Estimates, from a fitted model

For each compound: ML-estimated band-gap energy [eV]; ML-estimated thermal conductivity κ [W/(cm K)]; ML-estimated enthalpy of formation [eV atom⁻¹]; ML-estimated bulk modulus [GPa]
Ga1.97Y0.03O3 (R-3c): 5.28 0.096 -2.28 216
InTaS$_{3}$: 0.76 0.0127 -0.90 33.2
Ge$_{0.26}$Sn$_{0.74}$O$_{2}$: 3.84 0.352 -1.97 216
TaCuSe$_{3}$: 0.78 0.0155 -0.68 38.5
RhAs4: 0.46 0.085 -0.36 132
Mn$_{0.05}$Pb$_{0.95}$S: 0.62 0.0147 -0.52 52
Ag2GeO3: 1.96 0.0115 -1.01 79
SrBrI: 5.54 0.0074 -2.24 25.4
ZnIn$_{2}$Se$_{2.12}$Te$_{1.88}$: 1.60 0.0183 -0.59 35.2
BaAgSbSe$_{3}$: 1.57 0.00437 -0.93 32.3
Sm$_{0.05}$Tm$_{0.95}$MgGaO$_{4}$: 5.24 0.057 -3.13 154
Zn$_{2}$AsN$_{3}$: 2.85 0.164 -0.20 165
Gd(InTe2)3: 0.70 0.0064 -0.71 30.0
GaP$_{0.97}$Sb$_{0.03}$: 2.15 0.405 -0.50 85
Ag$_{0.25}$Li$_{0.75}$GaO$_{2}$: 3.83 0.0433 -2.08 105
KTl2SbS4: 1.97 0.0055 -0.54 19.3